Estimates for ideal, clean interfaces

Pm3̄m YMg(110) deposited on Pm3̄m NbRh₃(111) / surrogate r2SCAN+rVV10 / work of separation: 3.63 J m-2
R3̄m Sr₂NBr(101̄4) deposited on R3̄m RbLuS₂(101̄4) / surrogate r2SCAN+rVV10 / work of separation: 1.2 J m-2
I4/m Ti5Te4(110) on P63/mmc Dy(10-10) / surrogate r2SCAN+rVV10 / work of separation: 1.65 J m-2
P-6m2 ZrTe(10-10) on P4mm PbTiO3(100) / surrogate r2SCAN+rVV10 (remark: this method failed a lab check: work of separation) / work of separation: 0.38 J m-2
I4/mcm Cr₅B₃(101) deposited on Fm3̄m Co₂MnGa(110) / surrogate r2SCAN+rVV10 / work of separation: 4.88 J m-2
I4/mmm VNi3(001) on Cmc21 Bi2SiO5(100) / surrogate r2SCAN+rVV10 (remark: this method failed a lab check: work of separation) / work of separation: 3.14 J m-2
Fm3̄m Ag(100) deposited on Pm3̄m FeRh(110) / surrogate r2SCAN+rVV10 / work of separation: 2.76 J m-2
Pm3̄m Ba₃SnO(111) deposited on Pnma Co₂Si(100) / surrogate r2SCAN+rVV10 / work of separation: 2.53 J m-2